Estimates, from a fitted model

Table. ML-estimated work function [eV].
GeRuSe4 = 5.28
CF3.25Cl0.75 = 5.70
Sr0.53La0.47MnO3 (space group R-3c, no. 167) = 4.78
Pr3La = 3.05
ZrS0.16Se1.84 = 5.31
O15P3Ru3Sm4 = 4.73
HgTb2Te4 = 4.87
LiBi(PTe3)2 (space group P-31c, no. 163) = 5.01
Gd10Si6Ge4Ga = 3.46
K2Sm2Sb2Te9 = 4.25
GdZr4.8Hg1.2 = 3.64
F (space group P63/mmc, no. 194) = 6.57
Ru2Sn = 4.64
GaAsS4 = 5.40
CrTeGe = 4.51
Ce0.99Sm0.01B6.2 = 2.62
Lu0.75Tm0.25 = 3.19
WSb2 = 4.71
Cu3TeS3 = 5.25
P0.83Mn0.17 = 5.01
Ce0.23Yb0.77C6 = 3.78
Mo0.3V0.7 = 4.37
Ba0.9Ca0.1Fe2N2 (space group I4/mmm, no. 139) = 2.94
K0.66Co0.95Ni0.05O2 = 4.15